Compound  Symmetry  Theory  P-wave velocity V_P [km/s]
Ra2BiPd4SeS  Pm  ML-r2SCAN+rVV10  3.13
YRh8P2  C2/m  ML-DFT (r2SCAN)  5.59
Mg7NiTe4C8  #15  ML-DFT (r2SCAN)  5.22
SnSb4O7  I-43d  ML-DFT (r2SCAN)  3.09
Ca3HfSi2O9  #14  ML-DFT (r2SCAN)  6.75
Sc2CdO  #63  ML-DFT (r2SCAN)  5.63
InVSbO6  #15  ML-r2SCAN+U  6.78
Fe2Be  #62  ML-DFT (r2SCAN)  6.68